Machine-learning estimates, not calculations

According to ML-predicted r2SCAN+rVV10, TaN (100) (Fm-3m) on MgSe<sub>2</sub> (110) (Pa-3) (remark: this method failed a lab check: work of separation) has an interfacial work of separation of 1.65 J m⁻². At the ML-predicted r2SCAN+rVV10 level, Pm-3m SrTiO3(110) on R3c BiAlO3(11-20) shows an interfacial work of separation of 3.11 J m⁻². According to ML-predicted r2SCAN+rVV10, Al (110) (Fm-3m) on GeSb<sub>2</sub>Te<sub>4</sub> (0001) (R-3m) (remark: this method failed a lab check: work of separation) has an interfacial work of separation of 0.56 J m⁻². At the ML-predicted r2SCAN+rVV10 level, ZrN (100) (Fm-3m) on Mo<sub>3</sub>Si (100) (Pm-3n) shows an interfacial work of separation of 2.74 J m⁻². At the ML-predicted r2SCAN+rVV10 level, I4/mcm Co2B(211) on Fm-3m Fe3Al(110) shows an interfacial work of separation of 4.47 J m⁻². At the ML-predicted r2SCAN+rVV10 level, a Sc (0001)/B-ended aluminium diboride-type TaB<sub>2</sub> (0001) stack (remark: this method has passed no lab check, and failed one on pairs that react) shows an interfacial work of separation of 5.28 J m⁻². According to ML-predicted r2SCAN+rVV10, ThRh<sub>3</sub> (111) (Pm-3m) on SrCaSi (100) (Pnma) (remark: this method failed a lab check: work of separation) has an interfacial work of separation of 2.28 J m⁻². At the ML-predicted r2SCAN+rVV10 level, NiGe (001) (Pnma) on HfW<sub>2</sub> (100) (Fd-3m) shows an interfacial work of separation of 4.56 J m⁻².